Cu$_2$Al$_2$Se$_3$S (C2), niobium-on-copper substitution (NbCu) | ML-DD-RSH-CAM (remark: further charges may be stable) | donor ionization energy (1+/0): 1.3 eV